# Approximate values from a learned model for real and hypothetical materials (not simulated directly)

Cd3HgAs8O24 in C2/m, #12, As_Cd, in the growth regime where the defect forms most readily by ML-r2SCAN with HSE06 band edges (remark: further charges may be stable) → formation energy at the VBM for charge state +1 -1.04 eV
HgSb4P4Se in P212121, #19, F_Se, in the growth regime where the defect forms most readily by ML-r2SCAN with HSE06 band edges (remark: further charges may be stable) → formation energy at the VBM for charge state +1 0.21 eV
scandium arsenate in I41/amd, #141, C_O, in the growth regime where the defect forms most readily by ML-r2SCAN with HSE06 band edges (remark: further charges may be stable) → formation energy at the VBM for charge state +1 2.58 eV
lanthanum yttrium oxide in Pnma, #62, V_La, in the growth regime where the defect forms most readily by ML-r2SCAN with HSE06 band edges (remark: further charges may be stable) → formation energy at the VBM for charge state +1 3.72 eV
Li5ReO6 in C2/m, #12, Co_Re, in the growth regime where the defect forms most readily by ML-r2SCAN with HSE06 band edges (remark: further charges may be stable) → formation energy at the VBM for charge state +1 1.46 eV
Co2Ge3S3 in R-3, #148, H_i, in the growth regime where the defect forms most readily by ML-r2SCAN with HSE06 band edges (remark: further charges may be stable) → formation energy at the VBM for charge state +1 1.12 eV
MgZrN2 in R-3m, Nb on Zr's site, in the growth that favours it most by ML-r2SCAN with HSE06 band edges (remark: further charges may be stable) → formation energy at the VBM for charge state +1 -1.21 eV
CaZn3S4 in I-42m, #121, Cl_S, in the growth regime where the defect forms most readily by ML-r2SCAN with HSE06 band edges (remark: further charges may be stable) → formation energy at the VBM for charge state +1 -1.57 eV
ordered Sr0.8Ca0.2Se in I4/m, #87, Dy_Ca, in the growth regime where the defect forms most readily by ML-r2SCAN with HSE06 band edges (remark: further charges may be stable) → formation energy at the VBM for charge state +1 -2.64 eV
YZn3N3 in P63/mmc, #194, H_i, in the growth regime where the defect forms most readily by ML-r2SCAN with HSE06 band edges (remark: further charges may be stable) → formation energy at the VBM for charge state +1 -0.06 eV
Ca6HfO8 in Fm-3m, Cu on Hf's site, in the growth that favours it most by ML-r2SCAN with HSE06 band edges (remark: further charges may be stable) → formation energy at the VBM for charge state +1 1.43 eV
silicon carbide in R3m, #160, C_i, in the growth regime where the defect forms most readily by ML-r2SCAN with HSE06 band edges (remark: further charges may be stable) → formation energy at the VBM for charge state +1 4.88 eV
orthorhombic dicalcium germanide, Eu_Ca, in the growth regime where the defect forms most readily by ML-r2SCAN with HSE06 band edges (remark: further charges may be stable) → formation energy at the VBM for charge state +1 0.12 eV
Ba8In8O19 in Cm, C on O's site, in the growth that favours it most by ML-r2SCAN with HSE06 band edges (remark: further charges may be stable) → formation energy at the VBM for charge state +1 3.00 eV
TiSn2O4 in P42/mbc, #135, H_i, in the growth regime where the defect forms most readily by ML-r2SCAN with HSE06 band edges (remark: further charges may be stable) → formation energy at the VBM for charge state +1 0.02 eV
CdZnGe2P4 in I-4, #82, In_Cd, in the growth regime where the defect forms most readily by ML-r2SCAN with HSE06 band edges (remark: further charges may be stable) → formation energy at the VBM for charge state +1 -0.72 eV